Fr3UF7 [Cm]
functional: ML-r2SCAN+U
remark: without LO-TO splitting
highest phonon wavenumber at q = 0 (without LO–TO splitting): 460 cm-1

potassium terephthalate (C₈H₄K₂O₄) [#14]
functional: ML-r²SCAN
remark: without LO-TO splitting
highest phonon wavenumber at q = 0 (without LO–TO splitting): 3163 cm-1

KAcTe₂ [#166]
functional: ML-r2SCAN+rVV10
remark: without LO-TO splitting
highest phonon wavenumber at q = 0 (without LO–TO splitting): 130 cm-1

GeVF₆ [#2]
functional: ML-r2SCAN+U
remark: without LO-TO splitting
highest phonon wavenumber at q = 0 (without LO–TO splitting): 628 cm-1

Ba2LaCu2CoO7 [Ima2]
functional: ML-r2SCAN+U
remark: without LO-TO splitting
highest phonon wavenumber at q = 0 (without LO–TO splitting): 649 cm-1

Ag₂InScO₄ [#164]
functional: ML-r2SCANh
remark: without LO-TO splitting
highest phonon wavenumber at q = 0 (without LO–TO splitting): 662 cm-1

RbTl2Br3 [Fm-3m]
functional: ML-r²SCAN
remark: without LO-TO splitting
highest phonon wavenumber at q = 0 (without LO–TO splitting): 119 cm-1

MnGaCr₄S₈ [#7]
functional: ML-r²SCAN
remark: without LO-TO splitting
highest phonon wavenumber at q = 0 (without LO–TO splitting): 377 cm-1

FeScS5 [P21/m]
functional: ML-r2SCAN+rVV10
remark: without LO-TO splitting
highest phonon wavenumber at q = 0 (without LO–TO splitting): 513 cm-1

MgAlInGaAgSe6 [P-1]
functional: ML-r2SCAN+rVV10
remark: without LO-TO splitting
highest phonon wavenumber at q = 0 (without LO–TO splitting): 378 cm-1

LaMgAsSe [P4/nmm]
functional: ML-r2SCANh
remark: without LO-TO splitting
highest phonon wavenumber at q = 0 (without LO–TO splitting): 296 cm-1

NaAgSiF₆ [#71]
functional: ML-r²SCAN
remark: without LO-TO splitting
highest phonon wavenumber at q = 0 (without LO–TO splitting): 753 cm-1

Ca2Cu2Te3 [Pnma]
functional: ML-r²SCAN
remark: without LO-TO splitting
highest phonon wavenumber at q = 0 (without LO–TO splitting): 207 cm-1

Gd₂HgTiO₆ [#14]
functional: ML-r²SCAN
remark: without LO-TO splitting
highest phonon wavenumber at q = 0 (without LO–TO splitting): 676 cm-1

Sr₃Ge₆O₉N₄ [#143]
functional: ML-r²SCAN
remark: without LO-TO splitting
highest phonon wavenumber at q = 0 (without LO–TO splitting): 929 cm-1

YIr5Al2 [I4/mmm]
functional: ML-r²SCAN
remark: without LO-TO splitting
highest phonon wavenumber at q = 0 (without LO–TO splitting): 367 cm-1

Sc₇GaO₁₂ [#2]
functional: ML-r²SCAN
remark: without LO-TO splitting
highest phonon wavenumber at q = 0 (without LO–TO splitting): 686 cm-1

NaSiAsTe [#29]
functional: ML-r²SCAN
remark: without LO-TO splitting
highest phonon wavenumber at q = 0 (without LO–TO splitting): 410 cm-1

Sr₆TaO₈ [#225]
functional: ML-r²SCAN
remark: without LO-TO splitting
highest phonon wavenumber at q = 0 (without LO–TO splitting): 582 cm-1

Mg₂Sc₂Te₅ [#194]
functional: ML-r2SCAN+U+rVV10
remark: without LO-TO splitting
highest phonon wavenumber at q = 0 (without LO–TO splitting): 309 cm-1

PbPr6Se4(PSe4)4 [P-1]
functional: ML-HSE
remark: without LO-TO splitting
highest phonon wavenumber at q = 0 (without LO–TO splitting): 462 cm-1

RaGdCuS₃ [#63]
functional: ML-r2SCAN+rVV10
remark: without LO-TO splitting
highest phonon wavenumber at q = 0 (without LO–TO splitting): 301 cm-1

AgLi₃Cl₃ [#123]
functional: ML-HSEsol
remark: without LO-TO splitting
highest phonon wavenumber at q = 0 (without LO–TO splitting): 426 cm-1

YTaIr2Sb2 [Pmm2]
functional: ML-r²SCAN
remark: without LO-TO splitting
highest phonon wavenumber at q = 0 (without LO–TO splitting): 220 cm-1